# Neural-network predictions (not simulated directly)

Within ML-r2SCAN meta-GGA, ScGa₂Ge (Fm3̄m) is found to have an elastic modulus of 65 GPa. TiAgCu (P4/nmm) was studied in ML-r2SCAN meta-GGA, where its elastic modulus equals 119 GPa. Within ML-r2SCAN+U, Ni₁₆Si₁₅CO₄₈ (P1) is found to have an elastic modulus of 139 GPa. Tl2Pb2ZrTe5 (P41) was studied in ML-r2SCAN+rVV10, where its elastic modulus equals 44.8 GPa.